Estimates, from a fitted model

# ML-estimated band gap [electronvolts]; ML-estimated ΔH_f [eV/at.]
La$_{3}$FeSiS$_{7}$ 1.8, -1.88
KInSi$_{1.2}$Ge$_{0.8}$Se$_{6}$ 2.4, -0.74
K$_{1.3}$Ag$_{0.7}$Te 2.1, -0.87
Cu$_{0.15}$Cd$_{0.85}$I$_{2}$ 2.8, -0.63
Yb0.6Lu0.4VO4 3.7, -3.15
Ho$_{0.15}$Co$_{0.85}$Te$_{2}$ 0.14, -0.37
SrCa$_{2}$MoO$_{6}$ 2.8, -2.91
Bi$_{1.75}$In$_{5.25}$O$_{5}$F$_{11}$ 3.7, -2.32
Ba$_{3}$NdMnCrO$_{8}$ 1.8, -2.92
La$_{1.8}$Nd$_{0.2}$S$_{17}$ 2.4, -0.70
Pd$_{3}$P$_{0.99}$As$_{0.01}$O$_{4}$F$_{3}$ 2.2, -1.59
Sr3Y2O5H2 4.0, -2.82
Cs2SnBr0.5Cl5.5 4.2, -1.78
Li$_{2}$TeS$_{0.72}$O$_{2.28}$ 3.3, -1.59
BaS$_{6}$Te$_{2}$Zn 2.1, -0.70
In$_{0.53}$Ga$_{0.37}$Al$_{0.1}$As$_{0.3}$P$_{0.7}$ 1.7, -0.42
AlBiSeCl$_{3.8}$F$_{0.2}$ 2.4, -1.33
Cd3HgTe4 (I-42m) 0.79, -0.41
NaGaSe$_{1.4}$S$_{0.6}$ 2.9, -1.07
NaAg$_{3}$Se$_{2}$ 0.9, -0.42
Ca$_{2.33}$Ce$_{1.67}$Bi$_{3}$ 0.24, -1.04
Mn$_{4}$P$_{2}$Cl$_{3}$ 2.1, -1.00
Sr$_{3}$Bi$_{1.06}$N$_{0.97}$O$_{0.025}$Ge$_{0.025}$ 0.9, -1.05
K$_{6}$Zn$_{2}$O$_{5}$ 3.1, -1.56